1. NiGa2Cu in P4/mmm: ML-DFT-r2SCAN reflectivity for light of wavelength 550 nm 61 %
2. ScHf₄V₃N₈ in No. 84: ML-DFT-r2SCAN reflectivity for light of wavelength 550 nm 48 %
3. YSi₅BiRh₃Au in No. 2: ML-DFT-r2SCAN reflectivity for light of wavelength 550 nm 49 %
4. Nb₅Ru₄B in No. 11: ML-DFT-r2SCAN reflectivity for light of wavelength 550 nm 59 %
5. Li₃Fe₉NiIr₃Pd₁₆ in No. 44: ML-DFT-r2SCAN reflectivity for light of wavelength 550 nm 62 %
6. Hf₂TaNbGe₂ in No. 71: ML-DFT-r2SCAN reflectivity for light of wavelength 550 nm 53 %
7. Y6TiIn3Ir9Rh2 in P4/mmm: ML-DFT-r2SCAN reflectivity for light of wavelength 550 nm 51 %
8. Pd₃Pb₂Se₂ in No. 166: ML-DFT-r2SCAN reflectivity for light of wavelength 550 nm 48 %
9. ScMg4Al5 in P4/mmm: ML-DFT-r2SCAN reflectivity for light of wavelength 550 nm 73 %
10. Ga₆Tc₂Ni₁₄Sn₃ in No. 140: ML-DFT-r2SCAN reflectivity for light of wavelength 550 nm 53 %
11. TaBi₇H₂ in No. 147: ML-DFT-r2SCAN reflectivity for light of wavelength 550 nm 60 %
12. Pt₃Si₂ in No. 167: ML-DFT-r2SCAN reflectivity for light of wavelength 550 nm 53 %